Surrogate-model predictions

Compound	Functional	Ideal work of separation (W_sep) [J/m2]
Pm-3n Cr3Si(110) on Imma BaAg2(011)	surrogate r2SCAN+rVV10	2.29